Machine-learning estimates (not first-principles results)

formula & space group & case & functional & VBM depth below vacuum [eV] \\
\hline
Mg2CaS3 & Fdd2, No. 43 & (010) slab & ML-r2SCAN+rVV10 & 5.9 \\
RbKAuP & P21/m, No. 11 & (001) slab & ML-r²SCAN & 1.6 \\